crystal, theory, remark, elastic modulus [GPa]
a-Hf₀.₇₁Al₀.₂₉O₀.₁₀₂N₁.₁₆₉, ML-r2SCAN+rVV10, a learned potential made the glass, 182
a-C₄₂H₅₈ (density 1.579 g/cm³), ML-r2SCAN+rVV10, a learned potential made the glass, 57
amorphous Mo57Si43 oxide, ML-r2SCAN+rVV10, a learned potential made the glass, 45.0
amorphous Si66Li16P16Lu2 oxide, ML-r2SCAN+rVV10, a learned potential made the glass, 61